At the ML-r²SCAN level, NiBOCl₃ (No. 14) shows a heat of formation of -1.5 eV/atom.